Approximate values from a learned model for known or invented materials (not simulated directly)

ML-r²SCAN run on K2LiAsO4 (P212121) finished: total (electronic + ionic) dielectric constant = 7.4
ML-r²SCAN run on swedenborgite (NaBe4SbO7) finished: total (electronic + ionic) dielectric constant = 9.4
ML-r2SCANh run on ZnMnGe2O6 (P21/c) finished: total (electronic + ionic) dielectric constant = 10.3
ML-PBE0 run on K2PaNpO6 (Fm-3m) finished: total (electronic + ionic) dielectric constant = 19.9